Calculated results with some random noise added

We ran approximate HSE06 on C on O's site next to Ti on Hf's site in monoclinic HfO2 and found that its binding energy of the complex formed via C_O(+4) + Ti_Hf(0) → C_O–Ti_Hf(+4) is 0.91 eV.

We ran approximate HSE06 on a nearest-neighbor pair of Li at a Ga site and a Ca_Ga substitution in wurtzite GaN in P63mc (remark: the host may rearrange around Ca_Ga–Li_Ga(+1)) and found that its complex binding energy for total charge +1 is 1.74 eV.

When a vacant C site in 4H-SiC is calculated with approximate HSE06, the transition level above valence band (+1/0) is 2.31 eV.

We ran approximate HSE06 on the S_Si-Ni_i pair in silicon and found that its neutral complex dissociation energy is 0 eV.

We ran approximate HSE06 on a F_O substitution paired with a Mg_Al substitution in θ-Al2O3 and found that its pair binding energy (F_O(-1) + Mg_Al(-1) → F_O–Mg_Al(-2)) is 0.57 eV.

When C on N's site next to Li on Al's site in wurtzite AlN is calculated with approximate HSE06 (remark: C_N–Li_Al can rearrange into a lower defect), the -2/-3 level, VBM-referenced is 4.48 eV.